Formula; Space group; System; Theory; Remark; Result
Ta3Sn on top of Ge (110); -; -; ML-r2SCAN with HSE06 band edges; this method failed a lab check; electron Schottky barrier 0.54 eV
Sn(100) on NaTaO3(120) (orthorhombic perovskite structure); -; -; ML-r2SCAN+rVV10; this method failed a lab check; interfacial work of separation 0.38 J m⁻²
Sb2Te (0001) [P-3m1] on top of MgRh2O4 (110) [Fd-3m]; -; -; ML-r2SCAN+rVV10 with HSE06 band edges; this method failed a lab check; electron Schottky barrier 1.62 eV
LiBiTe2; R-3m; (10-17) face; ML-r2SCAN+rVV10; -; surface energy per unit area 0.39 J m⁻²
AgBi2O4; P4/ncc; (110) surface; an ML model of the study of adsorption in HSE06 (starting from r2SCAN's structures); -; energy of oxygen adsorption with the Heyd–Scuseria–Ernzerhof (HSE06) functional 3.10 eV
AgMg2GaSe4; P1; -; ML-r2SCAN and r2SCAN+rVV10; -; low-frequency dielectric constant 8.0
Ta(110) on SnO2(101) (rutile structure); -; -; ML-r2SCAN+rVV10 with HSE06 band edges; -; electron Schottky barrier -0.31 eV
monolayer PtS2 on ZrSiSe; -; -; ML-r2SCAN+rVV10 with HSE06 band edges; this method failed a lab check; electron Schottky barrier 0.79 eV
Ca2YFe9; Cmcm; -; ML-r²SCAN; -; predicted VBM–CBM gap 0.00 eV
SnAs2S6; R3; -; ML-r2SCAN and r2SCAN+rVV10; -; low-frequency dielectric constant 10.9
Ta6WRu5; Immm; -; ML-r²SCAN; -; ħω_p 3.97 eV
K2Ba4Sn7Sb2O24; C2/m; -; ML-r²SCAN; -; CBM effective mass 0.38 m_e
Ir3Nb/a-SiO2 interface; -; -; ML-r²SCAN; "a learned potential made the glass; this method failed a lab check"; gate electrode EWF 4.53 eV
CoNiIr; Imm2; -; ML-r²SCAN; -; ħω_p 5.31 eV
FeSb4(NH3)6Se7; P-1; -; ML-r2SCAN+rVV10; -; predicted VBM–CBM gap 0.63 eV
MgTiCu4O7; R-3; -; ML-HSE; -; predicted VBM–CBM gap 3.07 eV
La3Hf3Nb19Ge14; Cm; -; ML-r²SCAN; -; G 79 GPa
CaMnAs2; P4/nmm; (100) face; ML-r2SCAN+rVV10; -; surface energy per unit area 1.04 J m⁻²
TaNbSiO7; C2/m; -; ML-r2SCAN+rVV10; -; predicted VBM–CBM gap 3.07 eV
Hf2Cu2GeSiAs2; P-4m2; (112) face; ML-BEEF-vdW, on RPBE's structures; -; adsorption energy ΔE_S calculated with the BEEF-vdW functional -1.82 eV
Pb3O2(SeO3); Cmc2_1; -; ML-HSE; -; predicted VBM–CBM gap 3.57 eV
Mn5Ge2Se11; P-3m1; -; ML-r2SCAN, quasi-harmonic to first order; -; direction-averaged linear expansion coefficient αL(300 K) computed with the r2SCAN functional 15.5 10⁻⁶/K
NiRuRh2; P4/mmm; -; ML-r²SCAN; -; predicted VBM–CBM gap 0.00 eV
TaNb2Au2; I4/mmm; -; ML-r²SCAN; -; ħω_p 4.47 eV
ordered Mg0.2Cd0.8Te; I-4m2; P_{Te} center; an ML model of the study of a defect (r2SCAN+rVV10, against HSE06's band edges, with one trapped carrier's self-interaction removed); further charges may be stable; ΔHf of the defect at EF = E_VBM + Eg/2 in its most favorable growth limit 0.54 eV
Ta-Al-Bi-O glass (cation ratio Ta:Al:Bi = 70:19:11); -; -; ML-r²SCAN; a learned potential made the glass; static relative permittivity 16.7
ZnInAsTe; R3m; Br_{Te} center, at the chemical potential limit most favorable to the defect; ML-r2SCAN with HSE06 band edges; further charges may be stable; defect formation energy with EF halfway between the VBM and CBM 0.20 eV
B-Mg-Si-O glass (cation ratio B:Mg:Si = 71:23:6); -; -; ML-r2SCAN+rVV10; a learned potential made the glass; formation energy E_f -2.65 eV atom⁻¹
GdS2O9; P-1; -; ML-r²SCAN; -; formation energy from the elements -1.67 eV atom⁻¹
Ca3GeO (121) [Imma] grown on SiO2 (100) [P4_12_12], fit 2; -; -; ML-r2SCAN+rVV10 with HSE06 band edges; -; band offset VBM(film) − VBM(substrate) 5.59 eV
SiO2 (001) [I-42d]/Sr3P4 (100) [Fdd2]; -; -; ML-r2SCAN+rVV10; this method failed a lab check; interfacial work of separation 1.85 J m⁻²
YCoRuGa2; R-3c; -; ML-r²SCAN; -; ħω_p 2.05 eV